Learned estimates of DFT results for known or invented materials (not calculations)

[ML-r2SCAN with HSE06 band edges] Pd5ZrTi4O15 in Cmm2, antisite zirconium on the titanium sublattice, at the chemical potential limit most favorable to the defect (remark: further charges may be stable): formation energy with Fermi level in mid gap = 0.1 eV
[ML-r2SCAN with HSE06 band edges] Cs4Li2W3O12 in R32, missing oxygen atom, at the chemical potential limit most favorable to the defect (remark: further charges may be stable): formation energy with Fermi level in mid gap = 1.4 eV
[ML-r2SCAN+rVV10 with HSE06 band edges] Cu2Al2Te3Se in C2, chromium incorporated on the copper sublattice, at the chemical potential limit most favorable to the defect (remark: further charges may be stable): formation energy with Fermi level in mid gap = 1.3 eV
[ML-r2SCAN with HSE06 band edges] Mg2Zr3O8 in C2/m, yttrium interstitial, at the chemical potential limit most favorable to the defect (remark: further charges may be stable): formation energy with Fermi level in mid gap = -2.2 eV
[ML-r2SCAN+rVV10 with HSE06 band edges] Bi4(As2Se6)3 in P-1, Ta on Se's site, in the growth that favours it most (remark: further charges may be stable): formation energy with Fermi level in mid gap = 3.6 eV
[ML-r2SCAN with HSE06 band edges] Ba3Ni2PtO9 in Pnma, yttrium incorporated on the barium sublattice, at the chemical potential limit most favorable to the defect (remark: further charges may be stable): formation energy with Fermi level in mid gap = 1.1 eV
[ML-r2SCAN+rVV10 with HSE06 band edges] InAs in F-43m, As vacancy, in the growth that favours it most (remark: further charges may be stable): formation energy with Fermi level in mid gap = 1.7 eV
[an ML model of the study of a defect (r2SCAN+rVV10, against HSE06's band edges, with one trapped carrier's self-interaction removed)] B5Sb3S3 in Pna21, Pb on Sb's site (remark: further charges may be stable): defect's formation energy in mid-gap, under the growth that favours it = 1.0 eV
[ML-r2SCAN with HSE06 band edges] Ir2S3 in Pbcn, nitrogen incorporated on the sulfur sublattice, at the chemical potential limit most favorable to the defect (remark: further charges may be stable): formation energy with Fermi level in mid gap = 3.0 eV
[an ML model of the study of a defect (r2SCAN, against HSE06's band edges)] YSc5N6 in C2/m, Hf on Y's site (remark: further charges may be stable): defect's formation energy in mid-gap, under the growth that favours it = -1.3 eV
[an ML model of the study of a defect (r2SCAN, against HSE06's band edges)] rock-salt MgO, aluminum interstitial (remark: further charges may be stable): defect's formation energy in mid-gap, under the growth that favours it = 5.3 eV
[ML-r2SCAN with HSE06 band edges] YPO4 in I4_1/amd, antisite phosphorus on the yttrium sublattice, at the chemical potential limit most favorable to the defect (remark: further charges may be stable): formation energy with Fermi level in mid gap = 3.3 eV
[ML-r2SCAN with HSE06 band edges] cubic Zn2Ti3O8, lithium incorporated on the zinc sublattice, at the chemical potential limit most favorable to the defect (remark: further charges may be stable): formation energy with Fermi level in mid gap = 0.7 eV
[ML-r2SCAN with HSE06 band edges] BP in P63mc, Si on B's site, in the growth that favours it most (remark: further charges may be stable): formation energy with Fermi level in mid gap = 1.6 eV
[ML-r2SCAN+rVV10 with HSE06 band edges] CsBaSc6TaSe13 in P-1, Ba vacancy, in the growth that favours it most (remark: further charges may be stable): formation energy with Fermi level in mid gap = 0.9 eV
[ML-r2SCAN with HSE06 band edges] SrZn2O3 in Immm, lithium incorporated on the strontium sublattice, at the chemical potential limit most favorable to the defect (remark: further charges may be stable): formation energy with Fermi level in mid gap = 0.6 eV
[an ML model of the study of a defect (r2SCAN+rVV10, against HSE06's band edges)] AgCuInGaTe4 in I-4, hydrogen interstitial (remark: further charges may be stable): defect's formation energy in mid-gap, under the growth that favours it = 1.9 eV
[an ML model of the study of a defect (r2SCAN, against HSE06's band edges)] Be2TeSe in R3m, interstitial H (remark: further charges may be stable): defect's formation energy in mid-gap, under the growth that favours it = 1.7 eV
[an ML model of the study of a defect (r2SCAN, against HSE06's band edges, with one trapped carrier's self-interaction removed)] ZnAlPSe in R3m, Ag on Zn's site (remark: further charges may be stable): defect's formation energy in mid-gap, under the growth that favours it = 0.5 eV
[ML-r2SCAN with HSE06 band edges] double perovskite Ba2InSbO6, tungsten incorporated on the antimony sublattice, at the chemical potential limit most favorable to the defect (remark: further charges may be stable): formation energy with Fermi level in mid gap = -1.4 eV
[ML-r2SCAN with HSE06 band edges] BeHgSn2As4 in I-4, missing tin atom, at the chemical potential limit most favorable to the defect (remark: further charges may be stable): formation energy with Fermi level in mid gap = 1.5 eV
[ML-r2SCAN+rVV10 with HSE06 band edges] ScSiS3 in P-31m, missing sulfur atom, at the chemical potential limit most favorable to the defect (remark: further charges may be stable): formation energy with Fermi level in mid gap = 2.1 eV
[ML-r2SCAN with HSE06 band edges] Fr2RbAsF6 in Fm-3m, fluorine self-interstitial, at the chemical potential limit most favorable to the defect (remark: further charges may be stable): formation energy with Fermi level in mid gap = -0.4 eV
[ML-r2SCAN with HSE06 band edges] CaBi2HfO6 in R3, lithium incorporated on the calcium sublattice, at the chemical potential limit most favorable to the defect (remark: further charges may be stable): formation energy with Fermi level in mid gap = -0.4 eV